Surrogate-model predictions

Q: What does ML-estimated HSE06 hybrid DFT give for the C-Fe pair (C<sub>i</sub>–Fe<sub>i</sub>) in zincblende InP (remark: shallow levels aren't counted)?
A: The (+1/0) level's depth below the conduction band minimum is 0.47 eV.

Task: estimate the estimated HSE06 hybrid DFT result for the Cr-O pair (Cr<sub>i</sub>–O<sub>i</sub>) in Si-I (remark: shallow levels aren't counted).
Answer: (+1/0) level's depth below the conduction band minimum 0.01 eV

Q: What does ML-predicted HSE06 hybrid DFT give for the Hf-vacancy pair (Hf<sub>Mo</sub>–v<sub>S</sub>) in 2H-MoS<sub>2</sub> (remark: shallow levels aren't counted)?
A: The (−1/−2) level's depth below the conduction band minimum is 0.75 eV.

Q: What does ML-estimated HSE06 hybrid DFT give for the Cu-K pair (Cu<sub>Si</sub>–K<sub>i</sub>) in alpha-quartz O<sub>2</sub>Si (remark: shallow levels aren't counted)?
A: The (+1/0) level's depth below the conduction band minimum is 7.15 eV.

Q: What does ML-estimated HSE06 hybrid DFT give for the B-Mg pair (B<sub>Ge</sub>–Mg<sub>Ge</sub>) in tetragonal GeO<sub>2</sub> (remark: shallow levels aren't counted)?
A: The (−2/−3) level's depth below the conduction band minimum is 1.75 eV.

Task: estimate the ML-estimated HSE06 hybrid DFT result for the Al-F pair (Al<sub>Ga</sub>–F<sub>i</sub>) in beta-Ga<sub>2</sub>O<sub>3</sub> (C2/m, no. 12) (remark: shallow levels aren't counted).
Answer: (+1/0) level's depth below the conduction band minimum 3.6 eV

Q: What does surrogate HSE06 hybrid DFT give for the La-Mn pair (La<sub>Al</sub>–Mn<sub>i</sub>) in sapphire (Al<sub>2</sub>O<sub>3</sub>) (remark: shallow levels aren't counted)?
A: The (+3/+2) level's depth below the conduction band minimum is 6.31 eV.

Task: estimate the surrogate HSE06 hybrid DFT result for the Se-Te pair (Se<sub>N</sub>–Te<sub>N</sub>) in beta-N<sub>4</sub>Si<sub>3</sub> (remark: shallow levels aren't counted).
Answer: (0/−2) level's depth below the conduction band minimum 0.69 eV

Q: What does ML-estimated HSE06 hybrid DFT give for Mg on B's site next to a vacancy of B in h-BN (P63/mmc) (remark: shallow levels aren't counted)?
A: The (−2/−3) level's depth below the conduction band minimum is 0.75 eV.

Task: estimate the ML-predicted HSE06 hybrid DFT result for the As-W pair (As<sub>Ti</sub>–W<sub>Ti</sub>) in rutile (O<sub>2</sub>Ti) (remark: shallow levels aren't counted).
Answer: (−1/−2) level's depth below the conduction band minimum 0.01 eV

Q: What does surrogate HSE06 hybrid DFT give for the Sr-Zr pair (Sr<sub>Si</sub>–Zr<sub>Si</sub>) in HfO<sub>4</sub>Si (I4<sub>1</sub>/amd, no. 141) (remark: shallow levels aren't counted)?
A: The (−1/−2) level's depth below the conduction band minimum is 4.9 eV.

Q: What does ML-predicted HSE06 hybrid DFT give for the Sn-Na pair (Sn<sub>Si</sub>–Na<sub>i</sub>) in sinoite (N<sub>2</sub>OSi<sub>2</sub>) (remark: shallow levels aren't counted)?
A: The (−1/−3) level's depth below the conduction band minimum is 0.11 eV.

Q: What does ML-estimated HSE06 hybrid DFT give for the Al-vacancy pair (Al<sub>Ga</sub>–v<sub>Ga</sub>) in cubic AsGa (remark: shallow levels aren't counted)?
A: The (−2/−3) level's depth below the conduction band minimum is 0.61 eV.

Task: estimate the ML-estimated HSE06 hybrid DFT result for the Cl-Mn pair (Cl<sub>i</sub>–Mn<sub>i</sub>) in cubic In<sub>2</sub>O<sub>3</sub> (remark: shallow levels aren't counted).
Answer: (+2/+1) level's depth below the conduction band minimum 0.41 eV

Q: What does ML-HSE06 hybrid DFT give for the Li-vacancy pair (Li<sub>Ga</sub>–v<sub>Ga</sub>) in hexagonal GaN (remark: shallow levels aren't counted)?
A: The (−3/−4) level's depth below the conduction band minimum is 0.59 eV.

Task: estimate the surrogate HSE06 hybrid DFT result for the Al-Au pair (Al<sub>Si</sub>–Au<sub>C</sub>) in 4H-CSi (remark: shallow levels aren't counted).
Answer: (−1/−2) level's depth below the conduction band minimum 0.99 eV